I in hcp Co at 550 K; ML-r2SCAN; free energy change per solute atom on segregation from the bulk to grain boundaries -1.16 eV
Fe impurity in Ru at T = 650 K; ML-r2SCAN; free energy change per solute atom on segregation from the bulk to grain boundaries -0.28 eV
B impurity in Al at T = 800 K; ML-r2SCAN; free energy change per solute atom on segregation from the bulk to grain boundaries -0.77 eV
Zr in Co at 400 K; ML-r2SCAN; free energy change per solute atom on segregation from the bulk to grain boundaries -1.00 eV
Re impurity in Ni at T = 650 K; ML-r2SCAN; free energy change per solute atom on segregation from the bulk to grain boundaries -0.16 eV
Cr in Au at 600 K; ML-r2SCAN; free energy change per solute atom on segregation from the bulk to grain boundaries -0.10 eV
Au impurity in Al at T = 700 K; ML-r2SCAN; free energy change per solute atom on segregation from the bulk to grain boundaries -0.44 eV
Al in W at 450 K; ML-r2SCAN; free energy change per solute atom on segregation from the bulk to grain boundaries -0.58 eV
Zn impurity in Au at T = 500 K; ML-r2SCAN; free energy change per solute atom on segregation from the bulk to grain boundaries -0.18 eV
V in W at 650 K; ML-r2SCAN; free energy change per solute atom on segregation from the bulk to grain boundaries -0.17 eV
O impurity in Al at T = 750 K; ML-r2SCAN; free energy change per solute atom on segregation from the bulk to grain boundaries -0.30 eV
Rh impurity in Ni at T = 750 K; ML-r2SCAN; free energy change per solute atom on segregation from the bulk to grain boundaries -0.24 eV
K impurity in Ni at T = 400 K; ML-r2SCAN; free energy change per solute atom on segregation from the bulk to grain boundaries -2.03 eV
Te impurity in Cu at T = 750 K; ML-r2SCAN; free energy change per solute atom on segregation from the bulk to grain boundaries -0.92 eV
Zr impurity in Ti at T = 600 K; ML-r2SCAN; free energy change per solute atom on segregation from the bulk to grain boundaries -0.16 eV
Y impurity in Ti at T = 750 K; ML-r2SCAN; free energy change per solute atom on segregation from the bulk to grain boundaries -0.25 eV
Pd impurity in Au at T = 800 K; ML-r2SCAN; free energy change per solute atom on segregation from the bulk to grain boundaries -0.06 eV
N impurity in Al at T = 850 K; ML-r2SCAN; free energy change per solute atom on segregation from the bulk to grain boundaries -0.32 eV
Ru impurity in Rh at T = 600 K; ML-r2SCAN; free energy change per solute atom on segregation from the bulk to grain boundaries -0.10 eV
Sb impurity in Cu at T = 400 K; ML-r2SCAN; free energy change per solute atom on segregation from the bulk to grain boundaries -0.75 eV
Br impurity in Ni at T = 450 K; ML-r2SCAN; free energy change per solute atom on segregation from the bulk to grain boundaries -1.30 eV
Pt impurity in Au at T = 650 K; ML-r2SCAN; free energy change per solute atom on segregation from the bulk to grain boundaries -0.06 eV
Mn impurity in Cu at T = 500 K; ML-r2SCAN; free energy change per solute atom on segregation from the bulk to grain boundaries -0.24 eV
Ge impurity in Co at T = 650 K; ML-r2SCAN; free energy change per solute atom on segregation from the bulk to grain boundaries -0.32 eV